Estimated by a model fitted to DFT

rutile SnO2 in P42/mnm, interstitial C next to interstitial Li by ML-predicted HSE06 (remark: shallow levels aren't counted) -> E(+5/+3) - E<sub>VBM</sub> 1.36 eV
monoclinic HfO<sub>2</sub> in P2<sub>1</sub>/c, defect pair of an interstitial lithium atom and tungsten substituting for hafnium by estimated HSE06 -> complex binding energy (> 0 is attractive) for W<sub>Hf</sub>′ + Li<sub>i</sub>′ → (W<sub>Hf</sub>-Li<sub>i</sub>)′′ 1.1 eV
α-Al<sub>2</sub>O<sub>3</sub>, defect pair of an interstitial carbon atom and nitrogen substituting for oxygen by surrogate HSE06 -> complex binding energy (> 0 is attractive) for E<sub>F</sub> = E<sub>v</sub> + E<sub>g</sub>/2 1.97 eV
beta-Ga<sub>2</sub>O<sub>3</sub> in C2/m, defect pair of strontium substituting for gallium and aluminum substituting for gallium by estimated HSE06 (remark: shallow levels aren't counted) -> E(+1/0) - E<sub>VBM</sub> 0.62 eV
Ge-I, defect pair of an interstitial carbon atom and substitutional arsenic by ML-estimated HSE06 (remark: shallow levels aren't counted) -> E(+1/0) - E<sub>VBM</sub> 0.38 eV
molybdenite (MoS<sub>2</sub>) in P6<sub>3</sub>/mmc, defect pair of lithium substituting for molybdenum and hafnium substituting for molybdenum by ML-HSE06 -> complex binding energy (> 0 is attractive) for neutral defects 0.91 eV
CaF<sub>2</sub> in Fm-3m, defect pair of lutetium substituting for calcium and carbon substituting for fluorine by ML-HSE06 -> complex binding energy (> 0 is attractive) for E<sub>F</sub> = E<sub>v</sub> + E<sub>g</sub>/2 0.77 eV
rhombohedral LaAlO<sub>3</sub> in R-3c, defect pair of strontium substituting for aluminum and sodium substituting for aluminum by ML-predicted HSE06 -> complex binding energy (> 0 is attractive) for n-type limit, E<sub>F</sub> = E<sub>c</sub> -0.15 eV
B1 MgO, defect pair of an interstitial iron atom and scandium substituting for magnesium by ML-HSE06 -> complex binding energy (> 0 is attractive) for neutral defects 0.53 eV
bixbyite In2O3 in Ia-3, K on In's site next to interstitial Be by ML-estimated HSE06 (remark: shallow levels aren't counted) -> E(+2/+1) - E<sub>VBM</sub> 0.14 eV
garnet Y<sub>3</sub>Al<sub>5</sub>O<sub>12</sub>, migration of the palladium interstitial, neutral charge state by ML-HSE06 -> migration barrier 0.52 eV
ordered Hf<sub>0.5</sub>Zr<sub>0.5</sub>O<sub>2</sub> in Pc, defect pair of a native oxygen interstitial and silicon substituting for hafnium, an ordered alloy by surrogate HSE06 -> complex binding energy (> 0 is attractive) for Si<sub>Hf</sub><sup>×</sup> + O<sub>i</sub><sup>×</sup> → (Si<sub>Hf</sub>-O<sub>i</sub>)<sup>×</sup> 0.92 eV
BeO in P63mc, Ge migration by the interstitial mechanism, wurtzite, charge +2 by estimated HSE06 -> migration barrier 1.68 eV
zinc blende ZnTe, defect pair of a vacant zinc site and a vacant zinc site by ML-estimated HSE06 (remark: shallow levels aren't counted) -> E(-2/-3) - E<sub>VBM</sub> 1.07 eV
bulk 2H-WSe<sub>2</sub>, migration of the antimony interstitial, 1+ charge state by ML-r2SCAN -> migration barrier 1.13 eV
GaSb in F-43m, Sc migration by the vacancy mechanism, zinc-blende, on Ga's site, paired with a vacancy of Ga, charge -1 by surrogate r2SCAN -> migration barrier 1.75 eV